crystalline NbZrN2 gate on a-Al2O3 | ML-r2SCAN (remark: a learned potential made the glass; this method failed a lab check) | effective gate work function φm,eff 4.1 eV
MoSc on amorphous Al2O3 | ML-r2SCAN (remark: a learned potential made the glass; this method failed a lab check) | effective gate work function φm,eff 3.5 eV
Al3Mg gate on a-Al2O3 | ML-r2SCAN (remark: a learned potential made the glass; this method failed a lab check) | effective gate work function φm,eff 3.5 eV
Sr3Ca gate on a-ZrO2 | ML-r2SCAN (remark: a learned potential made the glass; this method failed a lab check) | effective gate work function φm,eff 3.5 eV
AuRh gate on a-Al2O3 | ML-r2SCAN (remark: a learned potential made the glass; this method failed a lab check) | effective gate work function φm,eff 5.0 eV
crystalline TiVN2 gate on a-HfO2 | ML-r2SCAN (remark: a learned potential made the glass; this method failed a lab check) | effective gate work function φm,eff 3.9 eV
crystalline Ti3Pb gate on a-ZrO2 | ML-r2SCAN (remark: a learned potential made the glass; this method failed a lab check) | effective gate work function φm,eff 3.7 eV
Rh3Si gate on a-Al2O3, with 2 O/nm² at the interface | ML-r2SCAN (remark: a learned potential made the glass; this method failed a lab check) | effective gate work function φm,eff 5.1 eV
crystalline Y3Al gate on a-ZrO2, with 4.5 O/nm² at the interface | ML-r2SCAN (remark: a learned potential made the glass; this method failed a lab check) | effective gate work function φm,eff 3.5 eV
Zr3Ta gate on a-HfO2 | ML-r2SCAN (remark: a learned potential made the glass; this method failed a lab check) | effective gate work function φm,eff 3.5 eV
CrSi3 on amorphous Al2O3 | ML-r2SCAN (remark: a learned potential made the glass; this method failed a lab check) | effective gate work function φm,eff 4.2 eV
Ba3Ir on amorphous HfO2 | ML-r2SCAN (remark: a learned potential made the glass; this method failed a lab check) | effective gate work function φm,eff 3.2 eV
IrTi on amorphous HfSiO4 | ML-r2SCAN (remark: a learned potential made the glass; this method failed a lab check) | effective gate work function φm,eff 4.2 eV
largely disordered MgZn on amorphous ZrO2 | ML-r2SCAN (remark: a learned potential made the glass; this method failed a lab check) | effective gate work function φm,eff 3.5 eV
Zr3Ni gate on a-HfO2, with 4.5 O/nm² at the interface | ML-r2SCAN (remark: a learned potential made the glass; this method failed a lab check) | effective gate work function φm,eff 3.6 eV
crystalline Ir3Ti on amorphous HfSiO4 | ML-r2SCAN (remark: a learned potential made the glass; this method failed a lab check) | effective gate work function φm,eff 4.9 eV
CaNb gate on a-SiO2 | ML-r2SCAN (remark: a learned potential made the glass; this method failed a lab check) | effective gate work function φm,eff 3.0 eV
TiZr on amorphous SiO2 | ML-r2SCAN (remark: a learned potential made the glass; this method failed a lab check) | effective gate work function φm,eff 3.7 eV
Au3Ni on amorphous Al2O3 with 2 O/nm² between them | ML-r2SCAN (remark: a learned potential made the glass; this method failed a lab check) | effective gate work function φm,eff 5.6 eV
AlCu gate on a-HfO2 | ML-r2SCAN (remark: a learned potential made the glass; this method failed a lab check) | effective gate work function φm,eff 3.6 eV
crystalline Sb3Al gate on a-Al2O3 | ML-r2SCAN (remark: a learned potential made the glass; this method failed a lab check) | effective gate work function φm,eff 4.2 eV
AuCu gate on a-HfSiO4 | ML-r2SCAN (remark: a learned potential made the glass; this method failed a lab check) | effective gate work function φm,eff 4.7 eV
Ni3Pt gate on a-ZrO2 | ML-r2SCAN (remark: a learned potential made the glass; this method failed a lab check) | effective gate work function φm,eff 4.6 eV
Cd3Zn gate on a-SiO2 | ML-r2SCAN (remark: a learned potential made the glass; this method failed a lab check) | effective gate work function φm,eff 3.9 eV
crystalline Zr3HfN4 on amorphous HfO2 with 4.5 O/nm² between them | ML-r2SCAN (remark: a learned potential made the glass; this method failed a lab check) | effective gate work function φm,eff 4.1 eV
Co3Ag on amorphous Al2O3 | ML-r2SCAN (remark: a learned potential made the glass; this method failed a lab check) | effective gate work function φm,eff 4.2 eV
Sc3Y gate on a-HfO2, with 2 O/nm² at the interface | ML-r2SCAN (remark: a learned potential made the glass; this method failed a lab check) | effective gate work function φm,eff 3.4 eV
InNb on amorphous Al2O3 | ML-r2SCAN (remark: a learned potential made the glass; this method failed a lab check) | effective gate work function φm,eff 4.1 eV
crystalline NbTiN2 gate on a-HfO2, with 2 O/nm² at the interface | ML-r2SCAN (remark: a learned potential made the glass; this method failed a lab check) | effective gate work function φm,eff 4.4 eV
crystalline Y gate on a-Al2O3, with 4.5 O/nm² at the interface | ML-r2SCAN (remark: a learned potential made the glass; this method failed a lab check) | effective gate work function φm,eff 3.2 eV
crystalline Al3Pb gate on a-HfO2 | ML-r2SCAN (remark: a learned potential made the glass; this method failed a lab check) | effective gate work function φm,eff 3.5 eV
Ni3Al gate on a-ZrO2 | ML-r2SCAN (remark: a learned potential made the glass; this method failed a lab check) | effective gate work function φm,eff 4.2 eV